Machine-learning estimates, not calculations

crystal & method & remark & result \\
\hline
NbAs(001) grown on Ag(100) & surrogate r2SCAN+rVV10 & - & work of separation (WoS) 2.7 J/m² \\
Zn(0001) bonded to VSi-terminated V$_{3}$Si(001) & surrogate r2SCAN+rVV10 & this method has passed no lab check, and failed one on pairs that react & interfacial cleavage energy 2.7 J/m² \\
IrO$_{2}$(100) grown on HoNiSb(110) & surrogate r2SCAN+rVV10 & this method failed a lab check: work of separation & work of separation (WoS) 3.4 J/m² \\
RhTe(10-10) grown on V$_{3}$Si(110) & surrogate r2SCAN+rVV10 & - & work of separation (WoS) 3.8 J/m² \\